ScGa$_3$C$_3$ [#194], (10-10) facet
functional: ML-r2SCAN
ionization potential: 4.1 eV

Rb$_2$CaSn [#67], (001) facet
functional: ML-r2SCAN
ionization potential: 1.8 eV

ZnSnTeO$_6$ [#102], (100) facet
functional: ML-r2SCAN
ionization potential: 8.0 eV

Mg$_2$ZrO$_4$ [#74], (001) facet
functional: ML-r2SCAN
ionization potential: 6.3 eV

Cs$_2$Cu$_2$TiTe$_4$ [#21], (010) facet
functional: ML-r2SCAN
ionization potential: 1.7 eV

KLiMnSe$_2$ [#119], (101) facet
functional: ML-r2SCAN
ionization potential: 4.0 eV

Sr$_5$Ga$_3$O$_{12}$ [#2], (11-2) facet
functional: ML-r2SCAN
ionization potential: 5.0 eV

Li$_5$TlPo$_2$Te$_2$ [#8], (001) facet
functional: ML-r2SCAN
ionization potential: 4.7 eV

Ca$_2$CoO$_3$ [#36], (310) facet
functional: ML-r2SCAN
ionization potential: 3.0 eV

monoclinic NaYI₄ [#13], (110) facet
functional: ML-r2SCAN+rVV10
ionization potential: 6.7 eV

ZnSiAsP [#9], (100) facet
functional: ML-r2SCAN+rVV10
ionization potential: 5.4 eV

Zn4AsS2Br [P2221], (110) surface
functional: ML-r2SCAN+D4
ionization potential: 5.9 eV

Pd$_2$GeO$_6$ [#12], (001) facet
functional: ML-r2SCAN+rVV10
ionization potential: 7.6 eV

Cs$_2$Mn$_3$F$_8$ [#65], (100) facet
functional: ML-r2SCAN+U
ionization potential: 4.5 eV

Sr$_7$Mg$_2$Sb$_2$Te$_6$ [#164], (10-11) facet
functional: ML-r2SCAN+rVV10
ionization potential: 4.1 eV

Rb$_8$Cd$_3$ICl$_{13}$ [#15], (110) facet
functional: ML-r2SCAN
ionization potential: 6.0 eV

WSn$_4$O$_{10}$ [#2], (110) facet
functional: ML-r2SCAN
ionization potential: 5.6 eV

Dy$_2$(SeS$_4$)$_3$ [#60], (201) facet
functional: ML-r2SCAN
remark: 4f levels left out
ionization potential: 5.9 eV

NaSnO$_2$ [#63], (110) facet
functional: ML-r2SCAN+U+rVV10
ionization potential: 4.3 eV

NaKTa$_2$Te$_2$O$_{12}$ [#149], (0001) facet
functional: ML-r2SCAN
ionization potential: 6.2 eV

BaMg$_3$Si$_4$O$_{12}$ [#5], (20-1) facet
functional: ML-r2SCAN
ionization potential: 6.2 eV

Rb$_3$VO$_2$S$_2$ [#1], (130) facet
functional: ML-r2SCAN+rVV10
ionization potential: 4.3 eV

HgGa$_2$Se$_4$ (mercury selenogallate) [#121], (103) facet
functional: ML-r2SCAN+rVV10
ionization potential: 6.0 eV

LiVPO$_4$ [#62], (102) facet
functional: ML-r2SCAN+U+rVV10
ionization potential: 3.6 eV